| formula | space group | case | functional | result |
|---|---|---|---|---|
| Ca2SeO | Ama2 | temperature: 300 | ML-r²SCAN | isotopically pure average lattice thermal conductivity at 300 K (r2SCAN, BTE) 3.8 W m⁻¹ K⁻¹ |
| Zn2BAsSe2 | Cmc21 | temperature: 300 | ML-r²SCAN | isotopically pure average lattice thermal conductivity at 300 K (r2SCAN, BTE) 13.3 W m⁻¹ K⁻¹ |
| Ce3CuNd3O14Sb | P3121 | temperature: 300 | ML-r²SCAN | isotopically pure average lattice thermal conductivity at 300 K (r2SCAN, BTE) 2.08 W m⁻¹ K⁻¹ |
| LaSbTe7Mo3W3Se6 | P-1 | at 300 K | ML-r²SCAN | κL (isotopically pure) 2.30 W m⁻¹ K⁻¹ |